Compound, Symmetry, System, Method, Remark, Result
PdTe₂–MoS₂ monolayer interface, -, -, ML-r2SCAN+rVV10, -, unrelaxed work of separation W_sep 0.28 J/m2
Sc₄RuIr, P4/mmm, -, ML-r2SCAN+rVV10, -, E_form -0.60 eV per atom
glassy Nb₂₃.₃Hf₆.₂O₇₀.₅, -, -, ML-DFT-r2SCAN, a learned potential made the glass, static relative permittivity 21.5
La–InAlAs₂(110) interface, -, -, ML-DFT-r2SCAN, -, specific interfacial energy -3.31 J/m2
BaGaSe₂, P4/nmm, -, ML-DFT-HSE06, -, predicted Eg 0.00 eV
tetragonal AgAuF₄(100)/monoclinic GaTe(201̄) interface, -, -, ML-r2SCAN+rVV10, this method failed a lab check, separation work 0.38 J/m2
AlAs0.6875P0.3125/In0.625Al0.375As0.5P0.5 on InP(001), -, -, ML-HSE06 + SOC, this method failed a lab check, conduction band offset ΔEc (positive if lower in the first layer) 0.10 eV
glassy La₂₅.₄Al₁₂.₇Zr₁.₆O₆₀.₃, -, -, ML-r2SCAN+rVV10, a learned potential made the glass, volumetric mass density 5.46 g/cm³
Hf₄C₂Te, R3̄m, (0001) facet, ML-DFT-r2SCAN, -, E_vac − EF 4.62 eV
amorphous Zr0.7Zn0.3O1.7 on 4H-SiC, -, -, ML-r2SCAN with hybrid band edges, a learned potential made the glass; this method failed a lab check, CBO (insulator minus the semiconductor) 0.28 eV
Na₁₄LiCuCo₁₆O₁₆N₁₆, P1, -, ML-DFT-r2SCAN, -, incompressibility 70 GPa
Si₂ZrSn, Fm3̄m, -, ML-DFT-r2SCAN, without LO-TO splitting, highest Γ-point phonon frequency 309 1/cm
Mn₃SnO₈, P2, -, ML-r2SCAN+U and HSE06, -, static relative permittivity 17.0
La, P6₃/mmc, As as a dilute alloying solute, ML-DFT-r2SCAN, -, solution energy relative to the elemental solute -2.36 eV
RbCuO, I4/mmm, -, ML-DFT-HSE06, -, optical permittivity ε_opt 3.23
amorphous Hf69Fe31 oxynitride with 48% N, -, -, ML-r2SCAN+rVV10, a learned potential made the glass, E-modulus 150 GPa